Estimates, from a fitted model

Columns: ML-estimated band gap energy [eV]; ML-estimated Debye temperature [K]; ML-estimated α_L [10⁻⁶/K]; ML-estimated incompressibility [GPa]
Li13As4N10Br3: 3.81, 436, 21.7, 55
P₂Rb₂Se₆Sn: 2.01, 146, 26.4, 17
K2CsNdI6: 3.55, 105, 35.0, 11
NiO₇S₂: 4.46, 461, 14.2, 49
AsBrSe: 2.02, 153, 28.5, 17
GaNb₀.₉Ta₀.₁O₄: 4.20, 514, 4.5, 180
Sm₁.₉₉Eu₀.₀₁O₃: 5.02, 369, 9.8, 140
CrP₄Sr₃: 0.86, 291, 14.3, 49